- Hf3Au [I4/mmm], (001) surface: ML-r²SCAN surface energy 1.81 J/m2